At the ML-r2SCAN meta-GGA level, UCr2Si2 (I4/mmm) shows a S-wave velocity V_S of 2.93 km s⁻¹. According to ML-r2SCAN+rVV10, InGeO3 (P-31m) has a S-wave velocity V_S of 2.88 km s⁻¹. At the ML-r2SCAN meta-GGA level, MnAl3VZnF (P-3m1) shows a S-wave velocity V_S of 3.67 km s⁻¹. At the ML-r2SCAN meta-GGA level, InPd9Au2 (P4/mmm) shows a S-wave velocity V_S of 1.83 km s⁻¹. At the ML-r2SCAN meta-GGA level, BaH13C7NO4 (Cmm2) shows a S-wave velocity V_S of 2.26 km s⁻¹. According to ML-r2SCAN meta-GGA, YbSn4P12 (Im-3) has a S-wave velocity V_S of 2.73 km s⁻¹. According to ML-r2SCAN+rVV10, As2Se (P-3m1) has a S-wave velocity V_S of 2.21 km s⁻¹. At the ML-r2SCAN meta-GGA level, NaHo(BH4)4 (C2/c) shows a S-wave velocity V_S of 1.70 km s⁻¹. At the ML-r2SCAN meta-GGA level, Ti6IrPt (Pm-3) shows a S-wave velocity V_S of 2.56 km s⁻¹. At the ML-r2SCAN meta-GGA level, ScMg2GaGe (I4mm) shows a S-wave velocity V_S of 2.92 km s⁻¹. At the ML-r2SCAN meta-GGA level, Sr2Rh2Ga3 (C2/m) shows a S-wave velocity V_S of 2.27 km s⁻¹. At the ML-r2SCAN meta-GGA level, La2CoCr3Sb4 (P-4m2) shows a S-wave velocity V_S of 2.25 km s⁻¹. According to ML-r2SCAN+rVV10, Sr4LaTe5 (I4/mmm) has a S-wave velocity V_S of 2.19 km s⁻¹. According to ML-r2SCAN meta-GGA, Sn2Au4ZnGe3 (P-4m2) has a S-wave velocity V_S of 1.22 km s⁻¹. At the ML-r2SCAN meta-GGA level, Zr2RhCuAl4 (Amm2) shows a S-wave velocity V_S of 3.68 km s⁻¹. According to ML-r2SCAN meta-GGA, RuAuSn (I4/mmm) has a S-wave velocity V_S of 1.98 km s⁻¹.